Every entry in this file is a machine-learned estimate of what the listed functional would return, not a calculated or measured result. Some random noise has been added.

Property: dopant segregation energy (positive if the dopant prefers the semiconductor interior to every interface site); system: As on the Ge sublattice located at the Ge(001)/Bi boundary (remark: an idealized interface); ML-predicted r2SCAN value: about -0.8 eV.
With the ML-predicted r2SCAN functional, the interface segregation energy (lowest-energy interface site minus semiconductor bulk site) for interstitial Au at the Si(001) face beneath a layer of TaS2 (remark: an idealized interface) works out to about -2.2 eV.
In this work, the best-site segregation energy for substitutional As at the interface of Si(001) with an overlayer of a-Zr0.7La0.3O1.85 (remark: an idealized interface; a learned potential made the glass) at the ML-predicted r2SCAN level is -0.74 eV.
This section concerns Mg on the Ge sublattice at the buried interface of Sr-covered Ge(111) (remark: an idealized interface), whose energy of segregation (dopant at the optimal interface site minus dopant in the semiconductor) in ML-predicted r2SCAN is about -0.5 eV.
With ML-predicted r2SCAN, the interface segregation energy for the Ti interstitial at the junction of ZrOs and Si(001) (remark: an idealized interface) is about -1.8 eV.
Entry for an extra H atom between lattice sites at the Tl/SiGe(001) interface (remark: an idealized interface): ML-predicted r2SCAN segregation energy (minimum dopant energy over interface sites minus its energy within the semiconductor) = about -1.01 eV.
Next is the Cr_i defect sitting between the Ru2Si film and the Ge(110) surface (remark: an idealized interface), where ML-predicted r2SCAN puts the solute segregation energy (energy with the dopant at its preferred interface site less that with it in the semiconductor) at -3.6 eV.
Modelling a single As atom replacing Si located at the Si(111)/CrGe (FeSi type) boundary (remark: an idealized interface) with ML-predicted r2SCAN, one finds that the interfacial segregation energy is -0.90 eV.
For a single Mg atom replacing Si at the Si(001) face beneath a layer of V2C (relaxed from COD 1533881) (remark: an idealized interface), the interface segregation energy (lowest-energy interface site minus semiconductor bulk site) expected from ML-predicted r2SCAN is -3.7 eV.
ML-predicted r2SCAN predicts the segregation energy (final minus initial energy as the dopant leaves the semiconductor interior for the best interface site) for interstitial F at the interface between Er3Si5 and Ge(001) (remark: an idealized interface) to be -3.3 eV.
Property: segregation energy; system: an interstitial W atom at the junction of Sb and Si(001) (remark: an idealized interface); ML-predicted r2SCAN value: -0.9 eV.
In the case of substitutional Ga placed at the ErAs-on-Si(001) interface (remark: an idealized interface), the dopant segregation energy (best interface site relative to the semiconductor interior, negative if the interface is preferred) from ML-predicted r2SCAN is -0.95 eV.
Evaluating the segregation energy (best interface site versus semiconductor bulk, negative values favour pile-up) for substitutional Be sitting between the Li film and the Ge(110) surface (remark: an idealized interface) with ML-predicted r2SCAN gives -1.5 eV.
The ML-predicted r2SCAN prediction for the best-site segregation energy (interface minus semiconductor interior) of interstitial Pt located at the Si(111)/PdGe (MnP type) boundary (remark: an idealized interface) is about -1.4 eV.
The ML-predicted r2SCAN number for the bulk-to-interface segregation energy of the Zr_i defect sitting between the Ta2C film and the Ge(111) surface (remark: an idealized interface) is -2.0 eV.
Within the ML-predicted r2SCAN approximation, the segregation energy (minimum dopant energy over interface sites minus its energy within the semiconductor) for a single Ta interstitial at the Si(001) face beneath a layer of a-ErLaO3 (remark: an idealized interface; a learned potential made the glass) takes the value -3.5 eV.
Using ML-predicted r2SCAN, we find that the segregation energy (minimum dopant energy over interface sites minus its energy within the semiconductor) for one B atom in an interstitial position at an interface site in the CaGe (CrB type)/SiGe(001) stack (remark: an idealized interface) is -2.9 eV.
